compound  symmetry  theory  remark  highest optical phonon frequency at Γ [cm⁻¹]
orthorhombic CuSc3C4  Immm, No. 71  ML-DFT-r2SCAN  without LO-TO splitting  1173
GaRhO3  R-3  ML-DFT-r2SCAN  without LO-TO splitting  658
In2Ge2S3  P2221  ML-r2SCAN+rVV10  without LO-TO splitting  342
NaAlP2Zn6  Fdd2  ML-DFT-r2SCAN  without LO-TO splitting  375
triclinic Ni3Fe4As6O24  P-1, No. 2  ML-r2SCAN+U  without LO-TO splitting  929
orthorhombic Hg5O4Cl2  Ibam, No. 72  ML-DFT-r2SCAN  without LO-TO splitting  552
monoclinic Yb3Rb2Cs4At12  C2/c, No. 15  ML-r2SCAN+rVV10  without LO-TO splitting  133
monoclinic BiZnBa2P  P2_1/m, No. 11  ML-DFT-r2SCAN  without LO-TO splitting  358
rhombohedral HgIn4Be2Te4Se3  R-3m, No. 166  ML-r2SCAN+rVV10  without LO-TO splitting  579
tetragonal AlInMgS4  P4_122, No. 91  ML-r2SCAN+rVV10  without LO-TO splitting  431
BaMnSc2S5  Pmc21  ML-r2SCAN+rVV10  without LO-TO splitting  386
Cu2La2TeS3  C2  ML-DFT-r2SCAN  without LO-TO splitting  294
orthorhombic RuGa3O6  Cmc2_1, No. 36  ML-DFT-r2SCAN  without LO-TO splitting  768
GaFe6Sb3O15  P21  ML-r2SCAN+U  without LO-TO splitting  772
La2CuZnAs2O2  P-4m2  ML-DFT-r2SCAN  without LO-TO splitting  435
tetragonal NbRb2OCl5  I4mm, No. 107  ML-r2SCAN0  without LO-TO splitting  813
orthorhombic MgLi2Cs3PSeS  Pmn2_1, No. 31  ML-DFT-r2SCAN  without LO-TO splitting  413
trigonal TaHfYO6  P-31c, No. 163  ML-DFT-r2SCAN  without LO-TO splitting  768
rhombohedral C6H4ClIO  R3m, No. 160  ML-DFT-r2SCAN  without LO-TO splitting  3105
orthorhombic GaPdSr  Pnma, No. 62  ML-DFT-r2SCAN  without LO-TO splitting  176
monoclinic Ni2MgLa7  Cm, No. 8  ML-DFT-r2SCAN  without LO-TO splitting  159
BaAgO2  R-3m  ML-DFT-r2SCAN  without LO-TO splitting  565
orthorhombic InAgK2As2  Cmce, No. 64  ML-r2SCAN+rVV10  without LO-TO splitting  204
La2YTlFeS7  P-1  ML-DFT-r2SCAN  without LO-TO splitting  341
tetragonal Ta2MgO6  P4_2/mnm, No. 136  ML-DFT-r2SCAN  without LO-TO splitting  883
hexagonal CuNdGe  P6_3/mmc, No. 194  ML-DFT-r2SCAN  without LO-TO splitting  214
La2MnZrS6  P21/c  ML-DFT-r2SCAN  without LO-TO splitting  344
rhombohedral CrInAs2O6  R3, No. 146  ML-r2SCAN+U  without LO-TO splitting  778
monoclinic SrC2O5  Cm, No. 8  ML-DFT-HSE06  without LO-TO splitting  1698
triclinic Ga3InF12  P1, No. 1  ML-r2SCAN+U  without LO-TO splitting  663
monoclinic YTeO4F  C2/m, No. 12  ML-DFT-r2SCAN  without LO-TO splitting  890
trigonal Sn2Te  P-3m1, No. 164  ML-r2SCAN+rVV10  without LO-TO splitting  128